Neural-network predictions for possibly hypothetical materials (not first-principles results).

NbSeO4·H2O [C2/c] was studied in ML-r²SCAN+rVV10, where its estimated band gap equals 2.46 eV.

Within ML-GGA-PBEsol, AuFe3Nb24Se24S8 [P-6] is found to have an estimated band gap of 0.00 eV.